Machine-learning estimates, not calculations

Ir3Ge7 (100) covered by CuTe (001) by ML-estimated r2SCAN+rVV10 => ideal work of separation (W_sep) 0.6 J/m^2
P6322 Ni3N(0001) on I4/mmm In(101) by ML-estimated r2SCAN+rVV10 => ideal work of separation (W_sep) 2.8 J/m^2
P21/m ZrTe3(001) on Cmcm YGe3(010) by ML-estimated r2SCAN+rVV10 => ideal work of separation (W_sep) 1.8 J/m^2
P63/mmc Dy(10-10) on P63/mmc Zr2InN(10-10) by ML-estimated r2SCAN+rVV10 => ideal work of separation (W_sep) 2 J/m^2
LiI (100) covered by HgIn (01-12) by ML-estimated r2SCAN+rVV10 (remark: this method failed a lab check: work of separation) => ideal work of separation (W_sep) 0.3 J/m^2
PrH2 (111) covered by VB2 (10-11) by ML-estimated r2SCAN+rVV10 => ideal work of separation (W_sep) 2.1 J/m^2
Ba2ZrO4 (110) covered by AlB2-type YSi2 (11-20) by ML-estimated r2SCAN+rVV10 (remark: this method failed a lab check: work of separation) => ideal work of separation (W_sep) 1.1 J/m^2
HgIn (01-12) covered by cubic La (100) by ML-estimated r2SCAN+rVV10 => ideal work of separation (W_sep) 2.2 J/m^2